Surrogate-model predictions

crystal & symmetry & system & functional & remark & result \\
\hline
rock-salt magnesia & - & N substituting for O complexed with Ge substituting for Mg & estimated HSE06 & shallow levels aren't counted & (+1/-1) level relative to the valence band maximum 5.03 eV \\
monoclinic HfO2 & P21/c & Be on Hf's site next to Sc on Hf's site & ML-HSE06 & shallow levels aren't counted & (-1/-3) level relative to the valence band maximum 1.81 eV \\
ZB indium(III) phosphide & - & P vacancy defect complexed with Ga substituting for P & ML-HSE06 & shallow levels aren't counted & (+2/+1) level relative to the valence band maximum 0.33 eV \\
c-elemental silicon & - & Ni in an interstitial position complexed with a substitutional Pt impurity & ML-HSE06 & shallow levels aren't counted & (+1/0) level relative to the valence band maximum 0.25 eV \\
alpha-quartz germanium oxide & - & S substituting for O complexed with Fe substituting for Ge & ML-estimated HSE06 & shallow levels aren't counted & (+2/+1) level relative to the valence band maximum 1.37 eV \\
beta-Si3N4 & P63/m & In on Si's site next to a vacancy of Si & ML-estimated HSE06 & shallow levels aren't counted & (-4/-5) level relative to the valence band maximum 3.89 eV \\
monoclinic zirconium oxide & - & Si substituting for Zr complexed with C substituting for Zr & surrogate HSE06 & shallow levels aren't counted & (+3/+2) level relative to the valence band maximum 0.44 eV \\
bixbyite indium sesquioxide & - & Mn in an interstitial position complexed with Zn substituting for In & ML-predicted HSE06 & shallow levels aren't counted & (+2/+1) level relative to the valence band maximum 1.9 eV \\
4H-carborundum & - & vanadium in an interstitial position complexed with Ge substituting for Si & ML-estimated HSE06 & shallow levels aren't counted & (0/-1) level relative to the valence band maximum 3.05 eV \\
corundum (aluminium oxide) & - & Zr substituting for Al complexed with Y substituting for Al & ML-HSE06 & shallow levels aren't counted & (+1/0) level relative to the valence band maximum 5.96 eV \\
alpha-beryllia & - & Co in an interstitial position complexed with Ti substituting for Be & ML-predicted HSE06 & shallow levels aren't counted & (+4/+3) level relative to the valence band maximum 2.5 eV \\
CuAu-I ordered InGaAs2 & P-4m2 & As on In's site next to P on In's site, an ordered alloy & ML-estimated HSE06 & shallow levels aren't counted & (+2/+1) level relative to the valence band maximum 0.55 eV \\
hexagonal lanthanum(III) oxide & - & Zr substituting for La complexed with Ti substituting for La & surrogate HSE06 & shallow levels aren't counted & (+2/+1) level relative to the valence band maximum 3.89 eV \\
Si2N2O & Cmc21 & La on Si's site next to Zr on Si's site & ML-estimated HSE06 & shallow levels aren't counted & (0/-1) level relative to the valence band maximum 1.81 eV \\
Cu2O & Pn-3m & vacancy of O next to interstitial Ni & estimated HSE06 & shallow levels aren't counted & (+2/+1) level relative to the valence band maximum 0.27 eV \\
wurtzite gallium(III) nitride & #186 & Cu in an interstitial position complexed with Fe substituting for Ga & ML-predicted HSE06 & shallow levels aren't counted & (+2/+1) level relative to the valence band maximum 0.73 eV \\
zinc-blende SiGe & F-43m & interstitial F next to interstitial N, an ordered alloy & ML-estimated HSE06 & shallow levels aren't counted & (0/-2) level relative to the valence band maximum 0.98 eV \\
C & Fd-3m & Ti on C's site next to interstitial C & ML-estimated HSE06 & shallow levels aren't counted & (0/-1) level relative to the valence band maximum 3.39 eV \\
w-aluminium nitride & - & Be in an interstitial position complexed with As substituting for N & ML-HSE06 & shallow levels aren't counted & (+2/0) level relative to the valence band maximum 3.79 eV \\
2H-MoS2 & P63/mmc & In on Mo's site next to P on S's site & ML-estimated HSE06 & shallow levels aren't counted & (0/-1) level relative to the valence band maximum 0.21 eV \\
rhombohedral lanthanum aluminum oxide & - & Si substituting for Al complexed with N substituting for O & estimated HSE06 & shallow levels aren't counted & (+5/+4) level relative to the valence band maximum 0.35 eV \\
2H-tungsten(IV) selenide & - & Se vacancy defect complexed with Sn substituting for W & surrogate HSE06 & shallow levels aren't counted & (0/-1) level relative to the valence band maximum 0.24 eV \\
beta-Ga2O3 & C2/m & interstitial Ga next to interstitial Li & surrogate HSE06 & shallow levels aren't counted & (+2/0) level relative to the valence band maximum 4.13 eV \\
tungstenite (tungsten disulphide) & #194 & Si substituting for S complexed with Se substituting for S & ML-HSE06 & shallow levels aren't counted & (-1/-2) level relative to the valence band maximum 1.27 eV \\
α-quartz SiO2 & P3221 & O on Si's site next to interstitial O & surrogate HSE06 & shallow levels aren't counted & (+1/0) level relative to the valence band maximum 1.32 eV \\
zinc-blende ZnS & - & Zn self-interstitial complexed with Si substituting for Zn & ML-predicted HSE06 & shallow levels aren't counted & (+2/0) level relative to the valence band maximum 2.37 eV \\
rutile TiO2 & P42/mnm & Be on Ti's site next to Nb on Ti's site & surrogate HSE06 & shallow levels aren't counted & (-1/-2) level relative to the valence band maximum 3.22 eV \\
ordered Hf0.5Zr0.5O2 & #7 & Y substituting for Zr complexed with Ti substituting for Zr, an ordered alloy & ML-estimated HSE06 & shallow levels aren't counted & (+1/0) level relative to the valence band maximum 0.59 eV \\
wurtzite zinc(II) oxide & - & Re substituting for Zn complexed with F substituting for O & estimated HSE06 & shallow levels aren't counted & (+3/+2) level relative to the valence band maximum 1.39 eV \\
indium gallium zinc oxide & #10 & F in an interstitial position complexed with Cd substituting for Ga, an ordered alloy & ML-HSE06 & shallow levels aren't counted & (-1/-2) level relative to the valence band maximum 1.35 eV \\
c-boron nitride & - & B vacancy defect complexed with Ag substituting for B & ML-estimated HSE06 & shallow levels aren't counted & (-1/-2) level relative to the valence band maximum 2.73 eV \\
tetragonal strontium titanium oxide & - & Ta substituting for Sr complexed with Nb substituting for Sr & surrogate HSE06 & shallow levels aren't counted & (+5/+4) level relative to the valence band maximum 2.6 eV \\